Properties predicted by machine learning for materials that may not exist (not calculations)

We ran ML-r2SCAN+rVV10 on Xe(100) deposited on rhombohedral InSe(0001) (remark: this method failed a lab check) and found that its work of separation is 0.14 J/m².